# Output of a DFT surrogate (not simulated directly)

According to ML-DFT-r2SCAN, AgMgBeAlTe4 (space group I-4) has a bulk modulus of 47.4 GPa.
At the ML-r2SCAN+rVV10 level, Ti-C amorphous alloy (35 at.% C, balance Ti, 2.895 g/cc) (remark: a learned potential made the glass) shows a Young's modulus of 263 GPa.